Compound  Space group  System  Theory  Remark  Result
β-Al₁.₅In₀.₂₅Ga₀.₂₅O₃–β-Al₀.₂₅In₀.₂₅Ga₁.₅O₃ heterointerface, strained to β-Ga₂O₃ (001)  -  -  an ML model of a dielectric-dependent hybrid + SOC  this method failed a lab check  hole barrier from the first layer into the second -0.30 eV
Si64Sn7Ge  Pmm2  -  ML-r²SCAN+rVV10  -  bulk modulus 85 GPa
Ni₂In₃/c-BN (001) contact  -  -  ML-r²SCAN with HSE06 band edges  this method failed a lab check  electron barrier 3.18 eV
AuCu/N-terminated diamond (001) contact  -  -  ML-r2SCAN  -  interface energy 4.09 J/m²
Al2 O5 Si1 (010)  Cmc2₁, No. 36  -  an ML model of the study of adsorption in HSE06 (starting from r²SCAN's structures)  -  adsorption energy of H by HSE06 1.11 eV
lanthanum heptatantalate (101̄1)  P6̄c2, No. 188  -  ML-r2SCAN  -  surface energy 1.31 J/m2
C1 Ga1 N3 Zn1  P6₃mc, No. 186  -  ML-r²SCAN+rVV10  -  mean electron effective mass 0.40 m_e
Bi1 K3 Li1 O5 (110)  P1̄, No. 2  -  ML-r2SCAN  -  ionization energy 3.96 eV
P4 Sn3 Zn3 (001)  I4̄m2, No. 119  -  ML-r2SCAN  -  work function 4.49 eV
Au1 V2 (001)  I4/mmm, No. 139  -  an ML model of the study of adsorption in HSE06 (starting from r²SCAN's structures)  -  adsorption energy of NH3 by HSE06 -0.48 eV
Tb2YN3  Immm  neutral N vacancy, N-rich  ML-r2SCAN  -  formation energy 2.85 eV
Ba2 Ga1 In1 Pd6 (101)  C2/m, No. 12  -  ML-r2SCAN  -  adsorption energy of F by r2SCAN -1.64 eV
Co2 Lu1 Si2 (001)  I4/mmm, No. 139  -  ML-RPBE  -  adsorption energy of H by RPBE -0.29 eV
TiPt₈/6H-SiC (0001) contact  -  -  ML-r²SCAN with HSE06 band edges  this method failed a lab check  electron barrier 1.73 eV
α2-Ti₃Al (0001) on marcasite-type nickel diantimonide (101)  -  -  ML-r²SCAN+rVV10  this method failed a lab check  work of separation 2.83 J/m²
Ca5 N3 (101̄1)  P6₃/mcm, No. 193  -  ML-r²SCAN+rVV10  -  work function 2.67 eV
bilayer LaCuP2Se6  -  -  ML-r²SCAN+rVV10  this method failed a lab check  work of separation 0.265 J/m²
amorphous Si70La22Y8 oxide  -  -  an ML model of a learned potential  -  density 3.41 g/cm³
indium vanadate  Cmcm, No. 63  Cl dopant on an O site  ML-HSE06  further charges may be stable  transition level above valence band (+1/0) 2.75 eV
a-TeO₂–ZrO₂–TiO₂–Sc₂O₃ (44.2 mol% TeO₂, 27.4 mol% ZrO₂, 23.2 mol% TiO₂, 5.3 mol% Sc₂O₃)  -  -  ML-r2SCAN  a learned potential made the glass  static dielectric constant 20.1
monolayer MoSe2 on Cu(110)  -  -  ML-r²SCAN+rVV10  -  unrelaxed work of separation 1.01 J/m²
InAs0.6875P0.3125/Al0.1875Ga0.8125As0.3125Sb0.6875 on InP(001)  -  -  ML-HSE06 + SOC  this method failed a lab check  electron barrier from the first layer into the second 0.77 eV
Ag7Au11In2  P-3m1  -  ML-r2SCAN  -  bulk modulus 123 GPa
KLu2AgO4  P4/mmm  (110) surface  ML-r2SCAN  -  ionization energy 4.49 eV